Estimates, from a fitted model

ML-estimated ΔH_f [eV/atom]
BaF$_6$Mg | -3.15
Pt$_2$Ti | -0.84
BY15O24 | -3.87
Zr2V | -0.04
Ba$_2$Bi$_4$Ca$_2$O$_{10}$ (#14) | -2.12
CsZrCl5 | -2.22
CuH$_5$O$_6$V | -1.34
AgF$_4$H$_3$ | -1.55
HISn | -0.14
TiV$_2$ (#227) | -0.05
Mg$_{0.79}$Cu$_{2.21}$V$_2$O$_8$ | -1.97
BrMoSe$_4$Sm | -1.08
Ba$_2$Cu$_5$S$_{19}$Sn$_2$V$_4$ | -0.90
Cl$_2$Ta (#14) | -1.26
I$_2$O$_7$ | -0.14
CaO2 | -2.26
Cr$_{0.7}$Co$_{2.3}$ | 0.04
ZnAg3 | -0.04
KRh | 0.22
AlH$_6$Rb$_3$ | -0.31
AsCaF$_7$ | -2.92
In$_4$Ni | -0.14
BaGa$_2$H$_2$Li$_2$O$_6$ | -2.17
Ca$_3$NiSi$_2$ | -0.56
NiO$_3$Zr (#167) | -2.73
caesium tetrafluoroberyllate | -3.32
ClInK$_6$Se$_4$ | -1.42
Ga$_4$Ir$_3$O$_{12}$ | -1.52
K2Se2O5 | -1.44
TbBrO | -3.27
Gd$_5$Ru$_2$ | -0.28
Tl(AgS)2 | -0.19